{"compound": "CoB11Ge4O31F", "space_group": "Fmm2", "method": "ML-r2SCAN", "rigidity modulus [GPa]": 38.8}
{"compound": "P-3m1 ZrSe2(0001) on Cmcm Ta3N5(110)", "method": "ML-r2SCAN+rVV10 with HSE06 band edges", "hole barrier from ZrSe2 into Ta3N5 [eV]": 0.09}
{"compound": "Ag2Se2O7(100) surface", "space_group": "P-1, No. 2", "system": "from the bulk band edges", "method": "ML-r2SCAN", "VBM depth below vacuum [eV]": 7.05}
{"compound": "IrNiP(210) surface", "space_group": "Pnma, No. 62", "method": "ML-r2SCAN", "work function Φ [eV]": 5.08}
{"compound": "interface of In0.125Al0.125Ga0.75Sb with MgSe1−xTex (x = 0.1875) (substrate: ZnTe(001))", "method": "ML-HSE06 with spin–orbit coupling", "remark": "this method failed a lab check", "hole barrier from In0.125Al0.125Ga0.75Sb into MgSe0.8125Te0.1875 [eV]": 2.04}
{"compound": "RbNaCa2Br6", "space_group": "P21/m", "method": "ML-r2SCAN+rVV10", "ΔE_f [eV per atom]": -2.15}
{"compound": "ordered Zn3In0.25Al0.75", "space_group": "P4/mmm, No. 123", "method": "ML-r2SCAN", "estimated electronic band gap [eV]": 0.00}
{"compound": "AsTeO4Br(101) surface", "space_group": "P4/n, No. 85", "method": "an ML model of the study of adsorption in HSE06+D4 (starting from r2SCAN's structures)", "H2O adsorption energy (HSE06+D4) [eV]": -0.86}
{"compound": "Ba12SrO6(O2)7", "space_group": "I4mm, No. 107", "system": "O vacancy defect (Vac_O)", "method": "ML-r2SCAN with HSE06 band edges", "remark": "further charges may be stable", "(+1/0) defect level above the top of the valence band [eV]": 0.82}
{"compound": "amorphous SiO2/HfO2 with a mixed-oxide dipole layer (50% P, 50% Sc)", "method": "ML-r2SCAN", "remark": "a learned potential made the glass; this method failed a lab check; the HfO2 is largely crystalline", "shift in threshold voltage [V]": -0.279}
{"compound": "melt-quenched amorphous 72.8Y2O3·21.4Nb2O5·5.8TiO2", "method": "ML-r2SCAN+rVV10", "remark": "a learned potential made the glass", "material density [g/cm^3]": 5.15}
{"compound": "melt-quenched amorphous Si0.56Mg0.44O0.522N0.692", "method": "ML-r2SCAN", "remark": "a learned potential made the glass", "dielectric constant κ (static)": 9.3}
{"compound": "interface between Ag(001) and Ga-terminated Ti2GaC(0001) (211 MAX structure)", "method": "ML-r2SCAN+rVV10", "remark": "this method failed a lab check", "ideal work of separation [J m-2]": 2.22}
{"compound": "La3CuGeS7", "space_group": "P6_3, No. 173", "system": "Fe-on-Ge substitution (Fe_Ge)", "method": "ML-HSE06", "remark": "further charges may be stable", "acceptor ionization energy (0/-1) [eV]": 0.38}
{"compound": "amorphous Ga24Si6S70", "method": "ML-r2SCAN+D3", "remark": "a learned potential made the glass", "estimated E_gap (excl. tail states) [eV]": 2.05}
{"compound": "Th6Al2C(331) surface", "space_group": "Fm-3m, No. 225", "method": "ML-r2SCAN", "work function Φ [eV]": 3.16}
{"compound": "Ag2MgGeTe4", "space_group": "I-4, No. 82", "method": "ML-r2SCAN+rVV10", "ΔE_f [eV per atom]": -0.29}
{"compound": "anti-ThCr2Si2-type La2BiO2(101) deposited on cubic Na2S(111)", "method": "ML-r2SCAN+rVV10", "remark": "this method failed a lab check", "ideal work of separation [J m-2]": 0.66}
{"compound": "BaLi3Nb2I5O20", "space_group": "Amm2, No. 38", "method": "ML-HSE06", "electronic dielectric constant": 3.77}
{"compound": "WC-type MoP(10-11) deposited on hexagonal AlN(10-10)", "method": "ML-r2SCAN+rVV10", "remark": "this method failed a lab check", "ideal work of separation [J m-2]": 2.26}
{"compound": "ordered Mg0.75Cd0.25O", "space_group": "P-3m1, No. 164", "method": "ML-r2SCAN+rVV10", "estimated electronic band gap [eV]": 2.42}
{"compound": "Sr3Ca3In2O9", "space_group": "P-4m2, No. 115", "method": "ML-r2SCAN", "bulk modulus B_0 [GPa]": 110}
{"compound": "Mo5Si3/GaAs(001) stack", "method": "ML-r2SCAN with HSE06 band edges", "remark": "this method failed a lab check", "E_c − E_F at the interface [eV]": 0.67}
{"compound": "Hf5Sn3 on BP(110)", "method": "ML-r2SCAN", "energy per unit interface area [J m-2]": 0.68}
{"compound": "BaMnBeSnGeO7", "space_group": "P1, No. 1", "system": "Ba vacancy defect (Vac_Ba), at the defect's most favorable μ limit", "method": "ML-r2SCAN with HSE06 band edges", "remark": "further charges may be stable", "formation energy with the Fermi level at midgap [eV]": 2.04}
{"compound": "KTl2CrCl6", "space_group": "P2_1/c, No. 14", "method": "ML-r2SCAN+U+rVV10", "estimated electronic band gap [eV]": 2.53}
{"compound": "AcTe(100) surface", "space_group": "Fm-3m, No. 225", "method": "ML-r2SCAN+rVV10", "work function Φ [eV]": 2.58}
{"compound": "interface of Si1−xGex (x = 0.53125) with Si (substrate: Ge0.9375Sn0.0625(110))", "method": "ML-HSE06 with spin–orbit coupling", "remark": "this method failed a lab check", "hole barrier from Si0.46875Ge0.53125 into Si [eV]": 0.27}
{"compound": "Cu4ZrO4", "space_group": "C2/c, No. 15", "method": "ML-r2SCAN", "ΔE_f [eV per atom]": -1.49}
{"compound": "interface of InxGa1−xP (x = 0.4375) with Al0.0625Ga0.9375As0.75Sb0.25 (substrate: GaAs(110))", "method": "ML-HSE06 with spin–orbit coupling", "remark": "this method failed a lab check", "hole barrier from In0.4375Ga0.5625P into Al0.0625Ga0.9375As0.75Sb0.25 [eV]": -0.84}
{"compound": "interface of KxAg1−xNbO3 (x = 0.5) with KxNa1−xNbO3 (x = 0.5) (substrate: YLuO3(001))", "method": "an ML model of a dielectric-dependent hybrid with spin–orbit coupling", "remark": "this method failed a lab check", "hole barrier from K0.5Ag0.5NbO3 into K0.5Na0.5NbO3 [eV]": 0.18}
{"compound": "TbY3Au2As4", "space_group": "P63/mmc", "system": "(10-10) surface", "method": "ML-r2SCAN", "work function Φ [eV]": 4.09}